{"compound": "Cd(0001) on a ZrSiO4(101) substrate", "method": "ML-r²SCAN+rVV10", "remark": "this method failed a lab check", "work of separation [J/m2]": 0.79}
{"compound": "Cr(110) on BaF2(110) (fluorite structure)", "method": "ML-r²SCAN+rVV10", "remark": "this method failed a lab check", "work of separation [J/m2]": 0.60}
{"compound": "Al(111) on a Ta2Si(112) substrate", "method": "ML-r²SCAN+rVV10", "remark": "this method failed a lab check", "work of separation [J/m2]": 3.17}
{"compound": "Ga(010) on a W2C(111) substrate", "method": "ML-r²SCAN+rVV10", "remark": "this method failed a lab check", "work of separation [J/m2]": 2.85}
{"compound": "Ir(001) on a WSi2(110) substrate", "method": "ML-r²SCAN+rVV10", "remark": "this method failed a lab check", "work of separation [J/m2]": 5.60}
{"compound": "Pb(001) on a MoO3(100) substrate", "method": "ML-r²SCAN+rVV10", "remark": "this method failed a lab check", "work of separation [J/m2]": 0.60}
{"compound": "Pt3Sn(111) on a Ta-terminated Ta2N(10−11) substrate", "method": "ML-r²SCAN+rVV10", "remark": "this method failed a lab check", "work of separation [J/m2]": 4.77}
{"compound": "Tl(0001) on a Si-terminated V3Si(111) substrate", "method": "ML-r²SCAN+rVV10", "remark": "this method failed a lab check", "work of separation [J/m2]": 1.71}
{"compound": "Mo(110) on a Ti-terminated Ti2AlC(0001) substrate", "method": "ML-r²SCAN+rVV10", "remark": "this method failed a lab check", "work of separation [J/m2]": 5.19}
{"compound": "Pt3Sn(111) on a Ta-terminated tungsten carbide-type TaN(10−11) substrate", "method": "ML-r²SCAN+rVV10", "remark": "this method failed a lab check", "work of separation [J/m2]": 4.42}
{"compound": "Cu(111) on a LiNbO3(11−20) substrate", "method": "ML-r²SCAN+rVV10", "remark": "this method failed a lab check", "work of separation [J/m2]": 0.87}
{"compound": "Au(111) on a B-terminated AlB2(0001) substrate", "method": "ML-r²SCAN+rVV10", "remark": "this method failed a lab check", "work of separation [J/m2]": 2.29}
{"compound": "CuZn(110) on a WO3(010) substrate", "method": "ML-r²SCAN+rVV10", "remark": "this method failed a lab check", "work of separation [J/m2]": 0.67}
{"compound": "Pb(111) on an InTaO4(010) substrate", "method": "ML-r²SCAN+rVV10", "remark": "this method failed a lab check", "work of separation [J/m2]": 0.68}
{"compound": "Fe(110) on IrSi(010) (MnP structure)", "method": "ML-r²SCAN+rVV10", "remark": "this method failed a lab check", "work of separation [J/m2]": 4.48}
{"compound": "Cu3Au(111) on a polar orthorhombic hafnia-type HfO2(100) substrate", "method": "ML-r²SCAN+rVV10", "remark": "this method failed a lab check", "work of separation [J/m2]": 0.88}